Approximate values from a learned model for known or invented materials (not calculations):

Compound  Space group  Case  Functional  Remark  Defect formation energy at the valence band maximum (q = +2) [eV]
monoclinic W7Te2S12  Cm, No. 8  substitutional phosphorus impurity at the sulfur site, in the growth that favours it most  ML-r²SCAN with HSE06 band edges  further charges may be stable  2.0
Cu2AlBSe4  I-4  Se vacancy, in the growth that favours it most  ML-r²SCAN with HSE06 band edges  further charges may be stable  1.9
orthorhombic CaIn4S7 (calcium indium sulfide)  Pmn2_1, No. 31  indium vacancy defect, in the growth that favours it most  ML-r²SCAN with HSE06 band edges  further charges may be stable  0.2
GaIn2P3  Cc  P on Ga's site, in the growth that favours it most  ML-r²SCAN with HSE06 band edges  further charges may be stable  0.1
BiAsO3  Pnma  As vacancy, in the growth that favours it most  ML-r²SCAN with HSE06 band edges  further charges may be stable  1.7
tetragonal ordered Hg0.25Cd0.75S  I-42m, No. 121  cadmium-on-mercury antisite, in the growth that favours it most  ML-r²SCAN with HSE06 band edges  further charges may be stable  0.7
orthorhombic Ba2SrAs4 (barium strontium arsenide)  Fdd2, No. 43  substitutional nitrogen impurity at the arsenic site, in the growth that favours it most  ML-r²SCAN+rVV10 with HSE06 band edges  further charges may be stable  2.1
C2SeSb2  P21/c  interstitial Sb, in the growth that favours it most  ML-r²SCAN+rVV10 with HSE06 band edges  further charges may be stable  2.2
NiHf2O5  Cmcm  O vacancy, in the growth that favours it most  ML-r²SCAN with HSE06 band edges  further charges may be stable  -3.1
monoclinic Sr2HfSc9TiBi3O24  Pc, No. 7  strontium vacancy defect, in the growth that favours it most  ML-r²SCAN with HSE06 band edges  further charges may be stable  2.3
pectolite (NaCa2Si3O8(OH))  -  substitutional manganese impurity at the silicon site, in the growth that favours it most  ML-r²SCAN with HSE06 band edges  further charges may be stable  -0.8
monoclinic Mg3InN3 (magnesium indium nitride)  P2/m, No. 10  indium vacancy defect, in the growth that favours it most  ML-r²SCAN with HSE06 band edges  further charges may be stable  2.4
SnSiAsP  Cc  Al on Sn's site, in the growth that favours it most  ML-r²SCAN with HSE06 band edges  further charges may be stable  1.7
cubic Zn3BeTe4 (zinc beryllium telluride)  P-43m, No. 215  interstitial zinc, in the growth that favours it most  ML-r²SCAN+rVV10 with HSE06 band edges  further charges may be stable  0.7
orthorhombic Y2HgS4 (yttrium mercury sulfide)  Pnma, No. 62  sulfur-on-mercury antisite, in the growth that favours it most  ML-r²SCAN with HSE06 band edges  further charges may be stable  -0.1
trigonal Pr2O2Se  P-3m1, No. 164  selenium vacancy defect, in the growth that favours it most  ML-r²SCAN with HSE06 band edges  further charges may be stable  -3.7
monoclinic RaGa2Si2O8  C2/c, No. 15  gallium-on-silicon antisite, in the growth that favours it most  ML-r²SCAN with HSE06 band edges  further charges may be stable  1.1
rhombohedral CsEu(SeO4)2  R-3, No. 148  selenium vacancy defect, in the growth that favours it most  ML-r²SCAN with HSE06 band edges  further charges may be stable  1.7
cubic Mg3SbN  Pm-3m, No. 221  interstitial nitrogen, in the growth that favours it most  ML-r²SCAN with HSE06 band edges  further charges may be stable  2.9
tetragonal BeHgZn2Se4 (beryllium mercury zinc selenide)  I-42m, No. 121  selenium vacancy defect, in the growth that favours it most  ML-r²SCAN+rVV10 with HSE06 band edges  further charges may be stable  0.4
monoclinic RbLi4NbO5 (rubidium lithium niobium oxide)  C2, No. 5  oxygen vacancy defect, in the growth that favours it most  ML-r²SCAN with HSE06 band edges  further charges may be stable  -4.8
tetragonal Zn5SeO4  I-4m2, No. 119  oxygen vacancy defect, in the growth that favours it most  ML-r²SCAN with HSE06 band edges  further charges may be stable  -1.4
triclinic ordered MgTe0.75Se0.25  P1, No. 1  interstitial tellurium, in the growth that favours it most  ML-r²SCAN+rVV10 with HSE06 band edges  further charges may be stable  0.8
tetragonal Be2SnO4 (beryllium tin oxide)  P4_122, No. 91  interstitial tin, in the growth that favours it most  ML-r²SCAN with HSE06 band edges  further charges may be stable  -1.3
Mg2Cd2TeSe3  C2  Te on Se's site, in the growth that favours it most  ML-r²SCAN+rVV10 with HSE06 band edges  further charges may be stable  0.6
cubic ordered Ge0.125Si0.875  I2_13, No. 199  substitutional chromium impurity at the germanium site, in the growth that favours it most  ML-r²SCAN with HSE06 band edges  further charges may be stable  2.6
monoclinic Ca2Hg2TeSe3  C2, No. 5  mercury vacancy defect, in the growth that favours it most  ML-r²SCAN+rVV10 with HSE06 band edges  further charges may be stable  0.7
tetragonal Mg2CdBeSe4 (magnesium cadmium beryllium selenide)  I-42m, No. 121  substitutional oxygen impurity at the selenium site, in the growth that favours it most  ML-r²SCAN+rVV10 with HSE06 band edges  further charges may be stable  2.2
tetragonal Mg2BaZnS4 (magnesium barium zinc sulfide)  I-42m, No. 121  zinc-on-barium antisite, in the growth that favours it most  ML-r²SCAN with HSE06 band edges  further charges may be stable  0.9
rhombohedral CaSi(BO3)2  R-3, No. 148  substitutional nickel impurity at the silicon site, in the growth that favours it most  ML-r²SCAN with HSE06 band edges  further charges may be stable  0.9
orthorhombic ScGaAl2O6 (scandium gallium aluminum oxide)  Pna2_1, No. 33  gallium-on-scandium antisite, in the growth that favours it most  ML-r²SCAN with HSE06 band edges  further charges may be stable  -0.8
orthorhombic Ca3AlP3 (calcium aluminum phosphide)  Pnma, No. 62  phosphorus-on-aluminum antisite, in the growth that favours it most  ML-r²SCAN with HSE06 band edges  further charges may be stable  0.6